{"compound": "Y6Cu3N10", "space_group": "P-1", "method": "ML-DFT-HSE06", "high-frequency dielectric constant": 9.1}
{"compound": "Fe(100) [Im-3m]/RbCaF3(110) [Pm-3m], coincidence cell 3", "method": "ML-r²SCAN+rVV10", "remark": "this method failed a lab check", "interface separation energy [J/m²]": 0.71}
{"compound": "Al3Ta/amorphous HfO2, interfacial oxygen 4.5 nm⁻²", "method": "ML-DFT-r2SCAN", "remark": "a learned potential made the glass; this method failed a lab check", "effective gate work function φm,eff [eV]": 3.61}
{"compound": "TaAl3 on top of GaAs(110)", "method": "ML-r²SCAN with HSE06 band edges", "remark": "this method failed a lab check", "Schottky barrier height for electrons [eV]": 0.48}
{"compound": "TaPO5(110) surface", "space_group": "I4/mmm, No. 139", "system": "from the bulk band edges", "method": "ML-DFT-r2SCAN", "ionization energy [eV]": 8.95}
{"compound": "K2Pt3Ge4", "space_group": "I4/mmm", "method": "ML-r²SCAN+rVV10", "G [GPa]": 18.6}
{"compound": "Yb3ZrO", "space_group": "Pnma, No. 62", "method": "ML-DFT-r2SCAN", "free-carrier plasma frequency [eV]": 1.32}
{"compound": "LaAlxSc1−xO3 (x = 0.25)–KxNa1−xTaO3 (x = 0.5) heterointerface (substrate: AgTa0.75Nb0.25O3(001))", "method": "an ML model of a dielectric-dependent hybrid+SOC", "remark": "this method failed a lab check", "ΔEc (K0.5Na0.5TaO3 relative to LaAl0.25Sc0.75O3) [eV]": -2.57}